Surrogate-model predictions for possibly hypothetical materials (not first-principles results):

[ML-r²SCAN with HSE06's shift] melt-quenched amorphous Zr–Al–Hf–O–N (17.5 at.% Zr, 12.4 at.% Al, 6.6 at.% Hf, 57.2 at.% O and 6.4 at.% N) (remark: a learned potential made the glass; this method failed a lab check): predicted optical gap E_opt from Tauc extrapolation = 4.3 eV
[ML-r²SCAN with HSE06's shift] amorphous Al63Cu37 oxide (remark: a learned potential made the glass; this method failed a lab check): predicted optical gap E_opt from Tauc extrapolation = 4.0 eV
[ML-r²SCAN with HSE06's shift] melt-quenched amorphous GeAsSbSe (atomic ratio Ge:As:Sb:Se = 9:7:35:49) (remark: a learned potential made the glass; this method failed a lab check): predicted optical gap E_opt from Tauc extrapolation = 1.0 eV
[ML-r²SCAN with HSE06's shift] melt-quenched amorphous Zn–Ba–W–O (26.6 at.% Zn, 15.1 at.% Ba, 4.1 at.% W and 54.1 at.% O) (remark: a learned potential made the glass; this method failed a lab check): predicted optical gap E_opt from Tauc extrapolation = 3.5 eV
[ML-r²SCAN with HSE06's shift] melt-quenched amorphous Ta–Pb–Ti–Y–O (21.12 at.% Ta, 9.24 at.% Pb, 1.98 at.% Ti, 0.66 at.% Y and 67 at.% O) (remark: a learned potential made the glass; this method failed a lab check): predicted optical gap E_opt from Tauc extrapolation = 4.2 eV
[ML-r²SCAN with HSE06's shift] melt-quenched amorphous P–Hf–O (18.7 at.% P, 11.5 at.% Hf and 69.8 at.% O) (remark: a learned potential made the glass; this method failed a lab check): predicted optical gap E_opt from Tauc extrapolation = 6.5 eV
[ML-r²SCAN with HSE06's shift] melt-quenched amorphous Ti–Si–Hf–O (16.3 at.% Ti, 9.7 at.% Si, 7.3 at.% Hf and 66.7 at.% O) (remark: a learned potential made the glass; this method failed a lab check): predicted optical gap E_opt from Tauc extrapolation = 4.3 eV
[ML-r²SCAN with HSE06's shift] melt-quenched amorphous GeTeS (atomic ratio Ge:Te:S = 13:23:64) (remark: a learned potential made the glass; this method failed a lab check): predicted optical gap E_opt from Tauc extrapolation = 1.3 eV
[ML-r²SCAN with HSE06's shift] melt-quenched amorphous Sn–Ga–Ta–Si–O (15.5 at.% Sn, 8.1 at.% Ga, 6.4 at.% Ta, 3.7 at.% Si and 66.4 at.% O) (remark: a learned potential made the glass; this method failed a lab check): predicted optical gap E_opt from Tauc extrapolation = 3.5 eV
[ML-r²SCAN with HSE06's shift] melt-quenched amorphous Sc–Hf–Si–O–N (23.9 at.% Sc, 12.6 at.% Hf, 4 at.% Si, 40.5 at.% O and 19 at.% N) (remark: a learned potential made the glass; this method failed a lab check): predicted optical gap E_opt from Tauc extrapolation = 3.8 eV
[ML-r²SCAN with HSE06's shift] melt-quenched amorphous Ca–Zr–Mg–O (24.7 at.% Ca, 13.4 at.% Zr, 5.2 at.% Mg and 56.7 at.% O) (remark: a learned potential made the glass; this method failed a lab check): predicted optical gap E_opt from Tauc extrapolation = 5.2 eV
[ML-r²SCAN with HSE06's shift] melt-quenched amorphous Ge–Sn–W–Zn–O (18.7 at.% Ge, 6.5 at.% Sn, 5.2 at.% W, 1.9 at.% Zn and 67.7 at.% O) (remark: a learned potential made the glass; this method failed a lab check): predicted optical gap E_opt from Tauc extrapolation = 4.2 eV